Surrogate-model predictions

1. quartz (SiO2) (P3221), complex of Si in place of one O atom and a F_i interstitial: surrogate HSE06 (remark: shallow levels aren't counted) thermodynamic +4/+3 level above the valence band 0.23 eV
2. WSe2, Sn atom at an interstitial site with charge +2, bulk 2H: ML-predicted HSE06 migration enthalpy 1.61 eV
3. zinc-blende GaAs, substitutional oxygen on the arsenic sublattice next to an extra, interstitial iron atom: ML-predicted HSE06 binding energy, neutral complex from neutral partners 0.81 eV
4. zinc oxide ZnO, defect pair of Ga at the Zn position and a vanadium interstitial: ML-predicted HSE binding energy (positive if they attract) (between neutral defects) -0.59 eV